## Cd2ZnS3 (Cc), Cd vacancy, in the growth that favours it most
ML-r²SCAN+rVV10 with HSE06 band edges results
remark: further charges may be stable
defect formation energy with EF halfway between the VBM and CBM: 2.0 eV

## ordered BeSiAs0.5P1.5 (C2), substitutional oxygen impurity at the phosphorus site, at the defect's most favorable μ limit
ML-r²SCAN with HSE06 band edges results
remark: further charges may be stable
defect formation energy with EF halfway between the VBM and CBM: 3.0 eV

## germanium selenide (GeSe) (Pnma), substitutional lithium impurity at the germanium site, at the defect's most favorable μ limit
ML-r²SCAN+rVV10 with HSE06 band edges results
remark: further charges may be stable
defect formation energy with EF halfway between the VBM and CBM: 0.2 eV

## ordered AgInSe1.5S0.5 (C2), zinc interstitial defect
an ML model of the study of a defect (r²SCAN+rVV10, against HSE06's band edges) results
remark: further charges may be stable
defect formation energy E_f (EF at midgap, most favorable chemical potentials): 1.8 eV

## MgGeP2 (Pna21), N on P's site, in the growth that favours it most
ML-r²SCAN with HSE06 band edges results
remark: further charges may be stable
defect formation energy with EF halfway between the VBM and CBM: 1.7 eV

## NbHfSrNaO6 (F-43m), hafnium-site vacancy, at the defect's most favorable μ limit
ML-r²SCAN with HSE06 band edges results
remark: further charges may be stable
defect formation energy with EF halfway between the VBM and CBM: 3.1 eV

## gallium selenide (GaSe) (R3m), substitutional chlorine impurity at the selenium site, at the defect's most favorable μ limit
ML-r²SCAN+rVV10 with HSE06 band edges results
remark: further charges may be stable
defect formation energy with EF halfway between the VBM and CBM: 1.2 eV

## Ag2GeS3 (Cmc2_1), substitutional arsenic impurity at the germanium site
an ML model of the study of a defect (r²SCAN, against HSE06's band edges) results
remark: further charges may be stable
defect formation energy E_f (EF at midgap, most favorable chemical potentials): 0.7 eV

## zirconium trisulfide (ZrS3) (P2_1/m), substitutional bromine impurity at the sulfur site, at the defect's most favorable μ limit
ML-r²SCAN+rVV10 with HSE06 band edges results
remark: further charges may be stable
defect formation energy with EF halfway between the VBM and CBM: 0.9 eV

## MgCa2O3 (P-3m1), substitutional neodymium impurity at the calcium site, at the defect's most favorable μ limit
ML-r²SCAN with HSE06 band edges results
remark: further charges may be stable
defect formation energy with EF halfway between the VBM and CBM: -0.8 eV

## C15H19NO3 (P2_1), substitutional tellurium impurity at the oxygen site
an ML model of the study of a defect (r²SCAN, against HSE06's band edges) results
remark: further charges may be stable
defect formation energy E_f (EF at midgap, most favorable chemical potentials): 1.6 eV

## Zn2GeO4 (Imma), interstitial Zn
an ML model of the study of a defect (r²SCAN, against HSE06's band edges, with one trapped carrier's self-interaction removed) results
remark: further charges may be stable
defect formation energy E_f (EF at midgap, most favorable chemical potentials): 1.2 eV

## Cs2HfSe3 (P21/m), Cs vacancy, in the growth that favours it most
ML-r²SCAN+rVV10 with HSE06 band edges results
remark: further charges may be stable
defect formation energy with EF halfway between the VBM and CBM: 0.1 eV

## Sn2CaS3 (P-3m1), substitutional silver impurity at the calcium site
an ML model of the study of a defect (r²SCAN, against HSE06's band edges) results
remark: further charges may be stable
defect formation energy E_f (EF at midgap, most favorable chemical potentials): -0.6 eV

## eulytine (bismuth orthosilicate), hydrogen interstitial defect
an ML model of the study of a defect (r²SCAN, against HSE06's band edges) results
remark: further charges may be stable
defect formation energy E_f (EF at midgap, most favorable chemical potentials): 1.1 eV

## monoclinic zinc molybdate, platinum interstitial defect
an ML model of the study of a defect (r²SCAN, against HSE06's band edges) results
remark: further charges may be stable
defect formation energy E_f (EF at midgap, most favorable chemical potentials): 1.5 eV

## Ga4ZnAs4S (R3m), substitutional oxygen impurity at the arsenic site, at the defect's most favorable μ limit
ML-r²SCAN with HSE06 band edges results
remark: further charges may be stable
defect formation energy with EF halfway between the VBM and CBM: 2.0 eV

## LaSb5O12 (R-3m), substitutional fluorine impurity at the oxygen site, at the defect's most favorable μ limit
ML-r²SCAN with HSE06 band edges results
remark: further charges may be stable
defect formation energy with EF halfway between the VBM and CBM: 0.6 eV

## AlZnLa3S7 (P6_3), substitutional iron impurity at the aluminum site, at the defect's most favorable μ limit
ML-r²SCAN with HSE06 band edges results
remark: further charges may be stable
defect formation energy with EF halfway between the VBM and CBM: 0.2 eV

## NiMgSi2O6 (P2_1/c), substitutional nitrogen impurity at the oxygen site
an ML model of the study of a defect (r²SCAN+rVV10, against HSE06's band edges) results
remark: further charges may be stable
defect formation energy E_f (EF at midgap, most favorable chemical potentials): 2.1 eV

## ScPS4 (Ibca), S on Sc's site, in the growth that favours it most
ML-r²SCAN+rVV10 with HSE06 band edges results
remark: further charges may be stable
defect formation energy with EF halfway between the VBM and CBM: 1.3 eV

## Sc3RhO6 (R-3), Ca on Sc's site
an ML model of the study of a defect (r²SCAN, against HSE06's band edges, with one trapped carrier's self-interaction removed) results
remark: further charges may be stable
defect formation energy E_f (EF at midgap, most favorable chemical potentials): 0.0 eV

## lithium orthotantalate (Li3TaO4) (C2/c), tantalum antisite on the lithium site, at the defect's most favorable μ limit
ML-r²SCAN with HSE06 band edges results
remark: further charges may be stable
defect formation energy with EF halfway between the VBM and CBM: -1.6 eV

## Sc2HfO5 (Pnma), interstitial H
an ML model of the study of a defect (r²SCAN, against HSE06's band edges) results
remark: further charges may be stable
defect formation energy E_f (EF at midgap, most favorable chemical potentials): 0.8 eV

## Si3Te2SeO3 (R-3m), substitutional nitrogen impurity at the silicon site, at the defect's most favorable μ limit
ML-r²SCAN+rVV10 with HSE06 band edges results
remark: further charges may be stable
defect formation energy with EF halfway between the VBM and CBM: 5.2 eV

## Ag2BeSiSe4 (I-4), Al on Si's site, in the growth that favours it most
ML-r²SCAN with HSE06 band edges results
remark: further charges may be stable
defect formation energy with EF halfway between the VBM and CBM: -0.1 eV

## NaPrTe2 (Fd-3m), Ge on Pr's site, in the growth that favours it most
ML-r²SCAN+rVV10 with HSE06 band edges results
remark: further charges may be stable
defect formation energy with EF halfway between the VBM and CBM: 1.1 eV

## TaLi7O6 (R3), substitutional titanium impurity at the tantalum site, at the defect's most favorable μ limit
ML-r²SCAN with HSE06 band edges results
remark: further charges may be stable
defect formation energy with EF halfway between the VBM and CBM: -0.2 eV

## ThTiO4 (P2_1), titanium-site vacancy, at the defect's most favorable μ limit
ML-r²SCAN with HSE06 band edges results
remark: further charges may be stable
defect formation energy with EF halfway between the VBM and CBM: 2.7 eV

## Zn3Al2Te3Se2 (Cm), selenium self-interstitial, at the defect's most favorable μ limit
ML-r²SCAN+rVV10 with HSE06 band edges results
remark: further charges may be stable
defect formation energy with EF halfway between the VBM and CBM: 2.4 eV

## La3Li3As4 (I-43d), lithium antisite on the lanthanum site, at the defect's most favorable μ limit
ML-r²SCAN with HSE06 band edges results
remark: further charges may be stable
defect formation energy with EF halfway between the VBM and CBM: 1.4 eV

## HgGdFrSe3 (Cmcm), selenium antisite on the mercury site, at the defect's most favorable μ limit
ML-r²SCAN+rVV10 with HSE06 band edges results
remark: further charges may be stable
defect formation energy with EF halfway between the VBM and CBM: 1.1 eV